Output of a DFT surrogate (not first-principles results).

melt-quenched amorphous Ge14Si15Se71 (at.%) by ML-r²SCAN+D3 (remark: a learned potential made the glass) -> E_form -0.25 eV atom⁻¹
melt-quenched amorphous SiO2–Ta2O5–MgO (65 mol% SiO2, 27.4 mol% Ta2O5, 7.6 mol% MgO) by ML-DFT (r2SCAN) (remark: a learned potential made the glass) -> E_form -2.93 eV atom⁻¹
melt-quenched amorphous SiO2–Ta2O5–Al2O3 (83 mol% SiO2, 9.4 mol% Ta2O5, 7.6 mol% Al2O3) by ML-DFT (r2SCAN) (remark: a learned potential made the glass) -> E_form -2.93 eV atom⁻¹
melt-quenched amorphous Si0.64Al0.36O1.24N0.39 by ML-DFT (r2SCAN) (remark: a learned potential made the glass) -> E_form -2.46 eV atom⁻¹
melt-quenched amorphous Si17Sb13Te70 (at.%) by ML-r²SCAN+D3 (remark: a learned potential made the glass) -> E_form 0.03 eV atom⁻¹
amorphous Si41Y28Al26Ti5 oxide by ML-DFT (r2SCAN) (remark: a learned potential made the glass) -> E_form -3.24 eV atom⁻¹
melt-quenched amorphous Si0.84Ti0.09Sr0.07O1.17N0.5 by ML-DFT (r2SCAN) (remark: a learned potential made the glass) -> E_form -2.33 eV atom⁻¹
amorphous Ge33Si10Se36Te21 by ML-r²SCAN+D3 (remark: a learned potential made the glass) -> E_form -0.11 eV atom⁻¹
melt-quenched amorphous Si15Sb42Te19Se24 (at.%) by ML-r²SCAN+D3 (remark: a learned potential made the glass) -> E_form -0.05 eV atom⁻¹
melt-quenched amorphous Si0.41Y0.31Al0.22Ti0.06O1.06N0.45 by ML-DFT (r2SCAN) (remark: a learned potential made the glass) -> E_form -2.67 eV atom⁻¹
amorphous Ge21Te20Ga18Se41 by ML-r²SCAN+D3 (remark: a learned potential made the glass) -> E_form -0.26 eV atom⁻¹
amorphous Te12Ga12Se76 by ML-r²SCAN+D3 (remark: a learned potential made the glass) -> E_form -0.11 eV atom⁻¹